{"formula": "MgNiCoF6", "sg": "P42nm", "xc": "ML-HSE06", "electronic zero-frequency reflectivity R(0)": 0.0401}
{"formula": "Mn5PdRu4", "sg": "P4/mmm", "xc": "ML-r2SCAN", "spectral reflectance R(λ) at 633 nm [%]": 56.2}